Rough figures, taken from calculations and perturbed at random

compound & symmetry & system & functional & remark & result \\
\hline
2H-MoS2 & P63/mmc & S monovacancy directly beside a single Se atom replacing S & approximate HSE06 & Se_S–v_S(-1) has its parts in two layers & location of ε(0/-1) above the valence band edge 0.45 eV \\
diamond-cubic Ge & - & B on Ge's site next to interstitial F & approximate HSE06 & - & thermodynamic 0/-2 level above the valence band 0.49 eV \\
4H-SiC & P6$_{3}$mc & complex formed by vanadium on the silicon site and scandium on the silicon site & approximate hybrid DFT (HSE06) & - & acceptor ionization energy (-1/0) 1.45 eV \\
monoclinic HfO2 & P21/c & calcium replacing a hafnium atom next to substitutional magnesium on the hafnium sublattice & approximate HSE06 & Ca_Hf–Mg_Hf(-4) may not be converged & binding energy (positive if they attract) (Ca_Hf(-2) + Mg_Hf(-2) → Ca_Hf–Mg_Hf(-4)) -0.62 eV \\
diamond cubic Si & - & complex of Au in place of one Si atom and a Na atom at an interstitial site & approximate HSE06 & - & binding energy, neutral complex from neutral partners 1.16 eV \\
CuAu-I ordered InGaAs2 & - & nearest-neighbor pair of a V_Ga vacancy and Te in place of one As atom, an ordered alloy & approximate HSE06 & v_Ga can rearrange into a lower defect & binding energy (positive if they attract) (between neutral defects) 1.38 eV \\
wurtzite GaN & - & single C atom replacing Ga and C occupying one Ga site side by side & approximate HSE06 & - & association energy for C_Ga(+1) + C_Ga(+1) + 4 e⁻ → C_Ga–C_Ga(-2) 2.99 eV \\
fluorite CaF2 & - & La_Ca substitutional defect with a single O atom replacing F as its nearest neighbour & approximate HSE06 & - & fixed-charge binding energy (q = +1) 0.02 eV \\
monoclinic ZrO2 & - & chlorine substituting for oxygen paired with gallium replacing a zirconium atom & approximate HSE06 & - & pair binding energy at total charge 0 1.76 eV \\
anatase TiO2 & - & W interstitial carrying total charge +6 & approximate r2SCAN & In r2SCAN a form with the displaced host atom further from the guest, or the host further rearranged, lies up to 0.5 eV below the lowest compact form & rate-limiting migration barrier (in all three dimensions) 2.39 eV \\
Y3Al5O12 & Ia-3d & phosphorus migration by the interstitial mechanism, garnet, charge +5 & approximate HSE06 & - & migration barrier (in all three dimensions) 3.08 eV \\
wurtzite ZnO & - & Ag at a site normally held by Zn directly beside one Li atom in place of a host Zn atom & approximate HSE06 & - & energy of the -1/-2 transition above the valence band top 1.67 eV \\